At the ML-r2SCAN+rVV10 with HSE06 band edges level, a chlorine substitutional on selenium (ClSe) in In<sub>2</sub>Se<sub>2</sub> (space group P-62m) (in the growth that favours it most) (remark: further charges may be stable) shows a formation energy at the VBM for charge state +1 of -0.07 eV.

At the ML-r2SCAN+rVV10 with HSE06 band edges level, interstitial H in Ba2MgAs2 (space group Cmc21) (in the growth that favours it most) (remark: further charges may be stable) shows a formation energy at the VBM for charge state +1 of 0.49 eV.

At the ML-r2SCAN with HSE06 band edges level, a scandium substitutional on magnesium (ScMg) in MgF<sub>2</sub> (space group P4<sub>2</sub>/mnm) (in the growth that favours it most) (remark: further charges may be stable) shows a formation energy at the VBM for charge state +1 of -5.85 eV.

At the ML-r2SCAN with HSE06 band edges level, a tellurium substitutional on antimony (TeSb) in LaNiSb (space group F-43m) (in the growth that favours it most) (remark: further charges may be stable) shows a formation energy at the VBM for charge state +1 of 0.15 eV.

At the ML-r2SCAN with HSE06 band edges level, a bismuth vacancy (VBi) in SrBiO<sub>2</sub>Cl (space group Cmcm) (in the growth that favours it most) (remark: further charges may be stable) shows a formation energy at the VBM for charge state +1 of 3.33 eV.

At the ML-r2SCAN with HSE06 band edges level, F on O's site in Zn2SiO4 (space group I-42d) (in the growth that favours it most) (remark: further charges may be stable) shows a formation energy at the VBM for charge state +1 of -2.52 eV.

According to ML-r2SCAN+rVV10 with HSE06 band edges, a tellurium-on-selenium antisite defect (TeSe) in Ca<sub>2</sub>TeSe (space group I-42d) (in the growth that favours it most) (remark: further charges may be stable) has a formation energy at the VBM for charge state +1 of -0.12 eV.

At the ML-r2SCAN with HSE06 band edges level, an oxygen substitutional on nitrogen (ON) in MgSiN<sub>2</sub> (space group Pna2<sub>1</sub>) (in the growth that favours it most) (remark: further charges may be stable) shows a formation energy at the VBM for charge state +1 of -2.01 eV.

According to ML-r2SCAN+rVV10 with HSE06 band edges, a lithium substitutional on cadmium (LiCd) in CdZn<sub>3</sub>Te<sub>4</sub> (space group P-43m) (in the growth that favours it most) (remark: further charges may be stable) has a formation energy at the VBM for charge state +1 of 1.40 eV.

According to ML-r2SCAN+rVV10 with HSE06 band edges, a tellurium substitutional on germanium (TeGe) in Ba<sub>3</sub>Sn<sub>2</sub>Ge<sub>4</sub> (space group C2/c) (in the growth that favours it most) (remark: further charges may be stable) has a formation energy at the VBM for charge state +1 of 1.32 eV.

At the ML-r2SCAN with HSE06 band edges level, an aluminum substitutional on zirconium (AlZr) in BaZr<sub>2</sub>F<sub>10</sub> (space group C2/c) (in the growth that favours it most) (remark: further charges may be stable) shows a formation energy at the VBM for charge state +1 of 0.71 eV.

According to ML-r2SCAN+rVV10 with HSE06 band edges, a silicon substitutional on aluminum (SiAl) in GaAlSb<sub>2</sub> (space group R3m) (in the growth that favours it most) (remark: further charges may be stable) has a formation energy at the VBM for charge state +1 of 0.19 eV.